Neural-network predictions for known or invented materials (not simulated directly)

Calculations on Ti8K3O8N4 (P-3m1) with ML-r²SCAN yield an E_form of -2.54 eV/atom. Calculations on intermetallic ScZnGa (P-6m2) with ML-r²SCAN yield an E_form of -0.58 eV/atom. Calculations on intermetallic MgInAl2 (Fm-3m) with ML-r2SCAN+rVV10 yield an E_form of 0.10 eV/atom. Calculations on lithium cadmium oxide (Li2Cd2O3) (R-3m) with ML-PBEsol yield an E_form of -1.43 eV/atom. With ML-r²SCAN, we obtain for SnSb2 (Cmcm) an E_form of 0.07 eV/atom. Calculations on intermetallic BaAl2Sn2Bi (P-3m1) with ML-r²SCAN yield an E_form of -0.20 eV/atom. With ML-r²SCAN, we obtain for Mg14NbSn (Amm2) an E_form of 0.04 eV/atom. With ML-r²SCAN, we obtain for Mg3SrBa2Rb6Br18 (Cc) an E_form of -2.06 eV/atom. With ML-r²SCAN, we obtain for NaLiC12 (R-3m) an E_form of -0.01 eV/atom. Calculations on MgLi4PoO6 (C2) with ML-r2SCAN+rVV10 yield an E_form of -1.96 eV/atom. With ML-r²SCAN, we obtain for intermetallic Y3NbCo2Pd4 (C2/m) an E_form of -0.49 eV/atom. With ML-r2SCAN+rVV10, we obtain for thallium aluminum iodide (TlAlI4) (P21/c) an E_form of -0.78 eV/atom. With ML-HSE06, we obtain for Mg2NbN3 (C2/m) an E_form of -1.09 eV/atom. Calculations on Ag2TiF6 (P42/mnm) with ML-r²SCAN yield an E_form of -2.60 eV/atom. Calculations on manganese titanium sulfide (Mn4TiS8) (R-3m) with ML-r2SCAN+rVV10 yield an E_form of -1.01 eV/atom. With ML-r²SCAN, we obtain for intermetallic Ir2ZrSn (Fm-3m) an E_form of -0.55 eV/atom.